Approximate values from a learned model for known or invented materials (not calculations)

We ran ML-DFT-r2SCAN on orthorhombic CaZr₂B₃Ir₅ [Cmc2₁] and found that its interband contribution to ε_2 at 1.5 eV is 21.0.

When tetragonal Y₂Mg₃Ru [P4/mmm] is calculated with ML-DFT-r2SCAN, the interband contribution to ε_2 at 1.5 eV is 27.2.

We ran ML-DFT-r2SCAN on monoclinic Fe₂Ti₈P [Pm] and found that its interband contribution to ε_2 at 1.5 eV is 30.3.

When Ba3Sr2Li3Sc5O12 [C2/m] is calculated with ML-DFT-r2SCAN, the interband contribution to ε_2 at 1.5 eV is 3.34.

When rhombohedral CaSc₂Au₉ [R-3m] is calculated with ML-DFT-r2SCAN, the interband contribution to ε_2 at 1.5 eV is 16.7.

We ran ML-DFT-r2SCAN on tetragonal LaZn₂AlIn [P4/nmm] and found that its interband contribution to ε_2 at 1.5 eV is 25.9.

We ran ML-DFT-r2SCAN on CrCo2Ni [P4/mmm] and found that its interband contribution to ε_2 at 1.5 eV is 47.9.

When orthorhombic YNi₅P₂ [Immm] is calculated with ML-DFT-r2SCAN, the interband contribution to ε_2 at 1.5 eV is 20.6.

We ran ML-DFT-r2SCAN on monoclinic Ag₃Au₂Dy₉ [C2/m] and found that its interband contribution to ε_2 at 1.5 eV is 24.4.

We ran ML-DFT-r2SCAN on orthorhombic Mg₂ZnIn₃Ir₂ [Pmc2₁] and found that its interband contribution to ε_2 at 1.5 eV is 21.1.

When Hf6Sb2Pd21Rh3 [P4/nmm] is calculated with ML-DFT-r2SCAN, the interband contribution to ε_2 at 1.5 eV is 27.6.

When La5Mg4Cr [P4/mmm] is calculated with ML-DFT-r2SCAN, the interband contribution to ε_2 at 1.5 eV is 24.7.

We ran ML-DFT-r2SCAN on tetragonal La₂PdCo₄Sb₃ [P-4m2] and found that its interband contribution to ε_2 at 1.5 eV is 21.2.

When hexagonal Mg₃Pd₂WIn₃ [P-62m] is calculated with ML-DFT-r2SCAN, the interband contribution to ε_2 at 1.5 eV is 29.4.

When monoclinic Pt₂Bi [C2/m] is calculated with ML-DFT-r2SCAN, the interband contribution to ε_2 at 1.5 eV is 31.9.

When tetragonal NbVPd₁₄ [P4/mmm] is calculated with ML-DFT-r2SCAN, the interband contribution to ε_2 at 1.5 eV is 43.9.